Neural-network predictions for real and hypothetical materials (not calculations)

K2Co3O8 in P213, #198 was studied in ML-r2SCAN+U (remark: without LO-TO splitting), where its highest phonon wavenumber at q = 0 (without LO–TO splitting) equals 777 cm⁻¹.
Within ML-r2SCAN+U, the MnPdO4 (001) surface in C2/m, #12 is found to have a surface energy σ of 0.40 J/m2.
Within ML-r2SCAN, BaZrS3 in Cmcm, #63 is found to have a B0 of 69 GPa.
Ba5YGe5N11 in C2/c, #15 was studied in ML-HSEsol, where its estimated energy band gap equals 3.29 eV.
Within ML-r2SCAN, the Br impurity in Cu at T = 550 K is found to have a free energy change per solute atom on segregation from the bulk to grain boundaries of -1.14 eV.
Within ML-r2SCAN, the PaCd8Fe2Ag10Au2 (3-2-11) surface in P-3, #147 is found to have an E_vac − EF of 4.18 eV.
the Zn0.0625Cd0.9375Te–CdS0.125Se0.125Te0.75 heterointerface, strained to CdTe (001) was studied in ML-HSE06+SOC (remark: this method failed a lab check), where its conduction band offset (CdS0.125Se0.125Te0.75 relative to Zn0.0625Cd0.9375Te) equals -0.27 eV.
Within ML-HSE06, ThTi3O8 in P2/c is found to have an estimated energy band gap of 4.52 eV.
Within ML-r2SCAN, a neutral N vacancy in Sr2Ni2LiN2 in Cmce (N-rich) is found to have a formation enthalpy of 2.95 eV.
Pd10H12CdN10O12 in P-1, #2 was studied in ML-r2SCAN+rVV10, where its estimated energy band gap equals 0.92 eV.
Within ML-r2SCAN, Ba2ScSiO6 in Fm-3m, #225 is found to have a shear modulus μ of 81 GPa.
Within ML-r2SCAN, a NiPb electrode on amorphous Al2O3 (remark: a learned potential made the glass) is found to have a work of separation W_sep without relaxation of 0.19 J/m2.